Estimates for ideal, clean interfaces

- Pnma SrHfO₃ (010)/Pbam Ca₂SnO₄ (111): ML-estimated r2SCAN+rVV10 work of separation 1.5 J/m²
- Pn3̄m Ag₂O (100)/F4̄3m YPtSb (110): ML-estimated r2SCAN+rVV10 work of separation 2.89 J/m²
- Pm3̄m ErMg (110)/Im3̄m Cs (110): ML-estimated r2SCAN+rVV10 work of separation 0.57 J/m²
- CuAu(101) on CoSi2(110) (fluorite structure): ML-estimated r2SCAN+rVV10 (remark: this method has passed no lab check, and failed one on pairs that react) work of separation 2.65 J/m²
- P63mc GaN(10-10) on I4/mmm Ba2ZrS4(001): ML-estimated r2SCAN+rVV10 work of separation 1.38 J/m²
- Fm3̄m TiC (100)/I4̄2m Ag₂BaGeS₄ (001): ML-estimated r2SCAN+rVV10 (remark: this method failed a lab check: work of separation) work of separation 0.75 J/m²
- CuPd (110) on HfSiO₄ (100) (zircon structure): ML-estimated r2SCAN+rVV10 (remark: this method failed a lab check: a work of adhesion's change between two substrates) work of separation 1.02 J/m²
- P63/mmc Hf2S(0001) on P63/mmc TlInS2(0001): ML-estimated r2SCAN+rVV10 (remark: this method failed a lab check: work of separation) work of separation 0.83 J/m²